These calculated values have been blurred a little, so none is exact.

The approximate r2SCAN+rVV10 with HSE06 band edges functional places the Schottky barrier height for electrons for Imm2 Cu2GeTe3(010) on I41/amd ZrSiO4(100) (remark: this method failed a lab check: a barrier's change between two metals on one substrate) at 2.7 eV.
This section concerns the AlAs/In0.25Al0.125Ga0.625P interface grown on AlAs0.8125P0.1875(001), whose conduction band offset ΔEc (positive if lower in AlAs) in approximate HSE06 with spin–orbit coupling is about 0.16 eV.
The approximate r²SCAN result for the energy of the highest saddle point for an impurity jump of V(C)-mediated N(C) diffusion in diamond-cubic carbon (1- charge state, unpaired electrons: 2) (remark: If the spin changes on the way, to 0 unpaired electrons, the barrier in r2SCAN could be as low as 5.76 eV; If the spin changes on the way, to 0 unpaired electrons, the barrier in HSE06 could be as low as 6.05 eV, or lower if opposite spins part) is 4.7 eV.
The value we adopt for the approximate dielectric-dependent hybrid with spin–orbit coupling conduction band offset ΔEc (positive if lower in AgTaO3) of the AgTaO3/BaSn0.25Ge0.75O3 interface grown on BaSn0.25Ge0.75O3(001) (remark: this method failed a lab check: barrier for electrons) is about -1.7 eV.
When molybdenum interstitial migration in wurtzite gallium(III) nitride (3+ charge state, unpaired electrons: 3) (remark: If the spin changes on the way, to 1 unpaired electrons, the barrier in r2SCAN could be as low as 1.70 eV; If the spin changes on the way, to 1 unpaired electrons, the barrier in HSE06 could be as low as 1.93 eV) is treated with approximate r²SCAN, the migration energy in the (0 0 1) plane is about 2.0 eV.
This section concerns a substitutional zinc impurity at the aluminum site next to a substitutional carbon impurity at the oxygen site (ZnAl–CO) in sapphire (aluminium oxide), whose complex binding energy (positive = bound) for neutral defects in approximate HSE is 2.01 eV.
As for fluorine interstitial migration in C54 titanium disilicide, the activation barrier for 3D migration (upper bound) with approximate r²SCAN comes out at about 0.20 eV.
In the approximate HSE06 with spin–orbit coupling description of B for Si in the film (site 1, with 1 Y and 3 Si as neighbours) at a contact of amorphous Y0.33Si0.67 on Si, sample 4, the segregation energy relative to the bulk is about -0.4 eV.
Q: What is the approximate HSE energy of the highest saddle point for an impurity jump for V(Si)-mediated P(Si) diffusion in 3C-silicon carbide (1+ charge state) (remark: In r2SCAN the search met a form with two or more host atoms on other elements' sites, 3.4 eV under the path's top; The program warned of excitonic_instability at the lowest form or on the highest hop, so an electronic state may not be the lowest; At the highest saddle the closed shell isn't the lowest electronic state; If the spin changes on the way, to 2 unpaired electrons, the barrier in r2SCAN could be as low as 5.68 eV; If the spin changes on the way, to 2 unpaired electrons, the barrier in HSE06 could be as low as 6.40 eV)? A: 7.69 eV.
Method: approximate r²SCAN; property: solute energy relative to the main interface site (Si site, third atomic layer on the Si side); structure: the Si0.5Ge0.5/Si(111) heterostructure with an interfacial Ge or Si atom replaced by Zn (2D concentration of 1.95×10¹⁴ atoms per cm²) (remark: the alloy is an ordered stand-in); value: about 0.40 eV.
For the energy of the highest saddle point for an impurity jump of Al migration by the vacancy mechanism in NiSi (Pnma, orthorhombic, on Ni's site, paired with a vacancy of Ni), approximate r²SCAN yields 1.4 eV.
Approximate r²SCAN | a vacancy on the arsenic sublattice next to a substitutional silicon impurity at the gallium site (VAs–SiGa) in zincblende gallium(III) arsenide (F-43m) (remark: Si_Ga–v_As can rearrange into a lower defect; v_As can rearrange into a lower defect) | complex binding energy (positive = bound) for (Si(Ga)–V(As))•• formed from Si(Ga)• + V(As)• | 0.19 eV
For C2/c Y2SiO5(11-1) on P63/mmc LiO(10-10), approximate r2SCAN+rVV10 with HSE06 band edges gives the conduction band offset ΔEc (positive if lower in LiO) as 1.9 eV.
